Rough figures, taken from calculations and perturbed at random.

Note that the approximate r2SCAN+rVV10 W_ad (unrelaxed) for 1L-BiOCl on a Ta₂Se electrode is about 0.69 J m⁻².
For the W_sep (unrelaxed) for crystalline TiWC2 on amorphous HfSiO4 with 4.5 O/nm² between them (remark: a learned potential made the glass), the approximate DFT-r2SCAN value is 1.94 J m⁻².
The approximate DFT-r2SCAN functional places the W_sep (unrelaxed) for Ta3Sb on amorphous Al2O3 (remark: a learned potential made the glass) at 1.01 J m⁻².
Within approximate DFT-r2SCAN, the W_sep (unrelaxed) for SnW on amorphous Al2O3 (remark: a learned potential made the glass) comes to about 0.8 J m⁻².
In approximate r2SCAN+rVV10, the W_ad (unrelaxed) associated with 1L-InSe on a ZrTe₂ electrode is 0.29 J m⁻².
Method: approximate DFT-r2SCAN; property: W_sep (unrelaxed); structure: a film of Ag on a-SiO₂ (remark: a learned potential made the glass); value: 0.24 J m⁻².
This section concerns a film of crystalline WZrC₂ on a-Al₂O₃, interfacial oxygen 2 nm⁻² (remark: a learned potential made the glass), whose W_sep (unrelaxed) in approximate DFT-r2SCAN is about 3.02 J m⁻².
For a film of crystalline Rh on a-HfO₂ (remark: a learned potential made the glass), approximate DFT-r2SCAN gives the W_sep (unrelaxed) as 1.5 J m⁻².
Method: approximate DFT-r2SCAN; property: W_sep (unrelaxed); structure: a film of Ti₃Mn on a-Al₂O₃ (remark: a learned potential made the glass); value: about 4.03 J m⁻².
For 1L-WSSe (Se side down) on an Ag(100) electrode, the W_ad (unrelaxed) at the approximate r2SCAN+rVV10 level of theory is 0.6 J m⁻².
The entry for a film of largely disordered NiTl on a-ZrO₂, interfacial oxygen 4.5 nm⁻² (remark: a learned potential made the glass) records the approximate DFT-r2SCAN W_sep (unrelaxed) as about 1.88 J m⁻².
For the W_ad (unrelaxed) of 1L-MoSi₂N₄ on a Ta(100) electrode (remark: the sheet didn't stay whole), approximate r2SCAN+rVV10 yields 0.6 J m⁻².
When 1L-phosphorene on a W(110) electrode (remark: the sheet didn't stay whole) is treated with approximate r2SCAN+rVV10, the W_ad (unrelaxed) is about 4.66 J m⁻².
For 1L-GeS on a Ti(0001) electrode (remark: the sheet didn't stay whole), the W_ad (unrelaxed) expected from approximate r2SCAN+rVV10 is about 5.4 J m⁻².
Question: For Nb3Mg on amorphous HfO2 (remark: a learned potential made the glass), what is the W_sep (unrelaxed) in approximate DFT-r2SCAN? Answer: about 1.90 J m⁻².
The W_sep (unrelaxed) obtained with approximate DFT-r2SCAN for a film of TaSi on a-Al₂O₃ (remark: a learned potential made the glass) is about 1.2 J m⁻².
With approximate r2SCAN+rVV10, the W_ad (unrelaxed) for 1L-PbI₂ on a Mo(100) electrode (remark: the sheet didn't stay whole) is about 2.6 J m⁻².
